Formula & Space group & Case & Theory & Remark & Result \\
\hline
Sb$_{2}$O$_{3}$(100) with an Ir(111) overlayer & - & - & ML-r²SCAN+rVV10 with HSE06 band edges & - & n-type Schottky barrier 1.5 eV \\
intermetallic MgMn$_{24}$Al$_{4}$Ag & Amm2 & - & ML-r2SCAN meta-GGA & - & estimated band-gap energy 0.0 eV \\
niobium palladium selenide NbPdSe$_{5}$ & Pnma & - & ML-r²SCAN+rVV10 & - & formation energy per atom -0.6 eV per atom \\
molybdenum bismuth oxide Mo$_{3}$BiO$_{3}$ & P2$_{1}$/m & neutral oxygen vacancy ($\mathrm{V_{O}}$), O-rich & ML-r2SCAN meta-GGA & - & defect formation enthalpy ΔH$_{f}$ 4.3 eV \\
β-Al0.75In0.25GaO3/β-Al1.5Ga0.5O3 on β-Ga2O3(001) & - & - & an ML model of a dielectric-dependent hybrid + SOC & this method failed a lab check & ΔE$_{c}$ (second layer relative to the first layer) 0.8 eV \\
rhombohedral InF$_{3}$(01$\bar{1}$2) grown on trigonal BaMg$_{2}$Sb$_{2}$(0001) & - & - & ML-r²SCAN+rVV10 & this method failed a lab check & work per unit area to separate the interface into two free surfaces 1.3 J/m2 \\
strontium calcium phosphide SrCa$_{4}$P$_{8}$ & C2/m & (001) face & an ML model of the study of adsorption in HSE06 (starting from r²SCAN+rVV10's structures) & - & hydrogen adsorption energy calculated with the HSE06 hybrid functional 0.1 eV \\
francium mercury chloride FrHg$_{5}$Cl$_{11}$ & C2/m & (10$\bar{1}$) face, from the bulk band edges & ML-HSE06 hybrid DFT & - & E$_{vac}$ − E$_{VBM}$ 7.9 eV \\
ordered AgInTe$_{0.5}$Se$_{1.5}$ & C2 & (101) face & ML-r2SCAN meta-GGA & - & γ$_{surf}$ 0.3 J/m2 \\
Be$_{2}$Fe in contact with BAs(110) & - & - & ML-r2SCAN meta-GGA & - & specific interface energy γ$_{i}$ 2.1 J/m2 \\
junction between InAs$_{1-x}$P$_{x}$ (x = 0.25) and In$_{x}$Ga$_{1-x}$As (x = 0.75) on InP(001) & - & - & ML-HSE06 + SOC & this method failed a lab check & ΔE$_{c}$ (second layer relative to the first layer) -0.1 eV \\
Ba3Be2O5 & Immm & (001) surface & ML-r2SCAN meta-GGA & - & γ$_{surf}$ 0.5 J/m2 \\